Crystal  Symmetry  System  Functional  Remark  Result
CdCl2(0001) (R-3m) with a WB2(10-12) (P6_3/mmc) overlayer, fit 2  -  -  ML-r2SCAN+rVV10 with HSE06 band edges  this method failed a lab check  n-type SBH 0.61 eV
(100)-oriented Sr5Mo3W2O20 surface  P-42_1m  -  ML-r2SCAN+rVV10  -  E_surf 0.65 J/m²
Cu(100)/1L-phosphorene  -  -  ML-r2SCAN+rVV10  -  unrelaxed work of separation W_sep 1.61 J/m²
Ba4Sr6Al2Zn3Cu3  P6/mmm  -  ML-r2SCAN+rVV10  -  E_form -0.10 eV per atom
interface of CdS0.1875Se0.8125 with In0.8125Ga0.1875As0.4375P0.5625, strained to InAs (001)  -  -  ML-HSE06+SOC  this method failed a lab check  conduction band offset (In0.8125Ga0.1875As0.4375P0.5625 relative to CdS0.1875Se0.8125) -0.03 eV
Ag(110)/1L-BiOI  -  -  ML-r2SCAN+rVV10 with HSE06 band edges  this method failed a lab check  n-type SBH -0.61 eV
Ce(001) on HfO2(101) (tetragonal zirconia structure)  -  -  ML-r2SCAN+rVV10 with HSE06 band edges  -  n-type SBH 1.52 eV
Zn5Te4Se  I-4  -  ML-DFT (r2SCAN)  -  predicted energy gap 1.77 eV
SrCaBr4  P2/m  -  ML-r2SCAN+rVV10  -  effective mass of holes 1.59 m_e
Sc3Au2  P4/mbm  -  ML-DFT (r2SCAN)  -  rigidity modulus 23.2 GPa
interface of LaAl0.75Ga0.25O3 with KTa0.25Nb0.75O3, strained to PbSnO3 (001)  -  -  an ML model of a dielectric-dependent hybrid+SOC  this method failed a lab check  conduction band offset (KTa0.25Nb0.75O3 relative to LaAl0.75Ga0.25O3) -2.42 eV
C(0001) (P6_3/mmc)/AuI(001) (P4_2/ncm) junction  -  -  ML-r2SCAN+rVV10  this method failed a lab check  interface separation energy 0.24 J/m²
Ni5SnB  P4/mmm  Sn–B exchange defect, charge: 0  ML-DFT (r2SCAN)  -  energy cost of swapping two nearby atoms 2.45 eV
interface of In0.4375Ga0.5625As with In0.125Al0.5625Ga0.3125As0.75P0.25, strained to InP (001)  -  -  ML-HSE06+SOC  this method failed a lab check  conduction band offset (In0.125Al0.5625Ga0.3125As0.75P0.25 relative to In0.4375Ga0.5625As) 0.68 eV
NdY(PO4)2  I-4m2  -  ML-DFT (r2SCAN)  4f levels left out  predicted energy gap 6.24 eV
PtZrO4  P-4m2  O vacancy diffusion, ion charge: -2, path: the easiest  ML-HSE06 on a learned potential's paths  -  migration energy ΔEm 1.22 eV